# Predictions of a model fitted to DFT for materials that may not exist (not first-principles results)

[ML-r2SCAN+rVV10 with HSE06 band edges] monolayer Sb2Te3 on IrO2(110) (remark: this method failed a lab check): electron barrier = 0.07 eV
[ML-r²SCAN] amorphous SiO2/HfO2 with an oxide layer of 50% V and 50% Sm (remark: a learned potential made the glass; this method failed a lab check; the HfO2 is largely crystalline): threshold shift = -0.287 V
[ML-r2SCAN+U] Ac₃NpO₇ [Cmcm]: hole mass = 8.7 m_e
[ML-r2SCAN+rVV10] a-Si–Al–O–N (20.6 at.% Si, 19.8 at.% Al, 37.6 at.% O and 22.1 at.% N) (remark: a learned potential made the glass): density = 2.92 g/cm³
[ML-r²SCAN] TaN contact on β-Ga₂O₃(100): interface energy = -2.53 J/m²
[ML-r2SCAN+U+rVV10] MgCd₂I₆ [C2/m]: estimated band gap = 2.80 eV
[ML-r²SCAN] NNiIn₂ [I4/mmm]: formation energy = 0.02 eV per atom
[ML-r2SCAN+rVV10] a-Zn–Ge–Si–B–O (20.2 at.% Zn, 7.4 at.% Ge, 7 at.% Si, 6.6 at.% B and 58.8 at.% O) (remark: a learned potential made the glass): Young's modulus = 73 GPa